| crystal | symmetry | system | functional | remark | result |
|---|---|---|---|---|---|
| NbMn2O2(110) | I4/mmm, tetragonal | - | ML-r2SCAN+rVV10 | - | work function 3.66 eV |
| ZnIn4SnN6 | P21, monoclinic | Va_N | ML-r2SCAN with HSE06 band edges | further charges may be stable | transition level above valence band (0/-1) 1.36 eV |
| Ca16Sc16Cu4Pt9 | R3m, rhombohedral | - | ML-r²SCAN | - | plasma frequency 1.54 eV |
| Fm-3m Ag(100) on C2/c SrGeO3(10-1) | - | - | ML-r2SCAN+rVV10 | this method failed a lab check | work of separation 0.62 J/m² |
| YMo2Ir4 | I4/mmm, tetragonal | - | ML-r²SCAN | - | formation energy -0.46 eV/atom |
| Mn13Al2 | C2/m, monoclinic | - | ML-r²SCAN | - | shear modulus 56 GPa |
| Ca2LaIn15Ru2Rh4 | Immm, orthorhombic | - | ML-r²SCAN | - | plasma frequency 2.83 eV |
| Cmcm V2B3(010) on Fm-3m DyH2(111) | - | - | ML-r2SCAN+rVV10 | this method failed a lab check | work of separation 2.61 J/m² |
| KNa2LaGeS7 | P-1, triclinic | - | ML-r2SCAN and r2SCAN+rVV10 | - | static dielectric constant 9.7 |
| Cr2Pd | Fd-3m, cubic | - | ML-r²SCAN | - | phonon-limited resistivity at 300 K 51 μΩ cm |
| P-3m1 CaCd2As2(0001) with a P2/c GdTaO4(001) overlayer | - | - | ML-r2SCAN+rVV10 | this method failed a lab check | work of separation 0.58 J/m² |
| monolayer arsenene on Ag(100) | - | - | ML-r2SCAN+rVV10 | - | unrelaxed work of separation 0.82 J/m² |